Surrogate-model predictions for possibly hypothetical materials (not first-principles results):

calcium in molybdenum at 800 K was studied in ML-r2SCAN, where its free energy of solute segregation to grain boundaries equals -1.4 eV.